At the ML-r2SCAN+rVV10 level, monolayer ZrNCl on Ti3C2Cl2 shows a work per unit area to rigidly separate the interface of 0.23 J m-2.
At the ML-DFT (r2SCAN) level, CuNbS2 (P63/mmc, #194) shows a formation energy from the elements of -0.91 eV atom⁻¹.
At the ML-hybrid DFT (HSE06) level, K on Ba's site in BaGa4O7 (Pmn21) (remark: further charges may be stable) shows a (-/0) defect level above the top of the valence band of 0.79 eV.
At the ML-r2SCAN+rVV10 level, Na(110) on CaWO4(001) (scheelite structure) (remark: this method failed a lab check) shows a work of interfacial separation per unit area of 0.46 J m-2.
At the ML-DFT (r2SCAN) level, the (011) surface of TmSc3O6 (C2) (from the bulk band edges) (remark: 4f levels left out) shows an IP of 6.03 eV.
At the ML-hybrid DFT (HSE06) level, a-As20Sb24Se13Si15Te28 (remark: a learned potential made the glass) shows an estimated electronic band gap ignoring tail states of 1.54 eV.
At the ML-r2SCAN+rVV10 level, Hf3CSe3 (R-3, #148) shows an estimated band gap Eg of 0.00 eV.
At the ML-HSE06 + spin-orbit coupling level, an In0.3125Ga0.6875As0.125Sb0.875/InAs0.1875P0.75Sb0.0625 heterostructure, coherently strained to (001)-oriented InAs (remark: this method failed a lab check) shows an electron barrier from In0.3125Ga0.6875As0.125Sb0.875 into InAs0.1875P0.75Sb0.0625 of -0.33 eV.
According to ML-hybrid DFT (HSE06), KLiAl2O4 (P2/m, #10) has an estimated band gap Eg of 6.75 eV.
According to ML-r2SCAN+rVV10 with HSE06 band edges, P4/mmm MnPt(001) on Pm-3m RbHgF3(110), fit 2 (remark: this method failed a lab check) has a φBn of 0.20 eV.
According to ML-BEEF-vdW, on RPBE's structures, the (001) surface of Ti2P (P-1) has an O adsorption energy (BEEF-vdW) of -3.14 eV.
According to ML-r2SCAN+rVV10, CuAl2-type Mo2B(101) with a Hf(0001) overlayer (remark: this method failed a lab check) has a work of interfacial separation per unit area of 4.87 J m-2.
At the ML-r2SCAN with HSE06 band edges level, Ga substituting for P in CdP2 (Pna21, #33) (remark: further charges may be stable) shows a (0/+) defect level above the top of the valence band of 0.41 eV.
At the ML-DFT (r2SCAN) level, the (11-1) surface plane of Hf2GeO6 (C2, #5) shows a surface energy σ of 1.17 J m-2.
According to ML-r2SCAN+rVV10 with HSE06 band edges, the P42/nmc ZrO2(101)/Pnnm RuSb2(110) heterojunction has a hole barrier from ZrO2 into RuSb2 of -3.46 eV.
According to ML-hybrid DFT (HSE06), MnHfTi4O12 (Cmmm, #65) has an estimated band gap Eg of 2.69 eV.
According to ML-DFT (r2SCAN), the (01-15) surface plane of MnCo4Ga3 (R-3m, #166) has a surface energy σ of 1.95 J m-2.
At the ML-r2SCAN+rVV10 level, AuSn3Te2 (R-3m) shows a bulk modulus K of 56 GPa.
According to ML-DFT (r2SCAN), orthorhombic Eu2TiO5 (at 300 kelvin) has an isotopically pure lattice thermal conductivity of 6.0 W/(m K).
At the ML-DFT (r2SCAN) level, PtSnO4 (P21212, #18) shows a formation energy from the elements of -1.21 eV atom⁻¹.
According to ML-r2SCAN+rVV10 with HSE06 band edges, La on Ba's site in Ba2SeS (R-3m) (in the growth that favours it most) (remark: further charges may be stable) has a formation energy (EF = Eg/2) of -1.04 eV.
At the ML model of a learned potential level, a-Sb12Te88 shows a ρ of 6.03 g cm⁻³.
According to ML-r2SCAN+rVV10, monolayer WSi2N4 on CoSi2(110) has a work per unit area to rigidly separate the interface of 0.35 J m-2.
According to ML-r2SCAN+rVV10 with HSE06 band edges, the Au(111)/1L GaSe contact (remark: this method failed a lab check) has a φBn of 1.03 eV.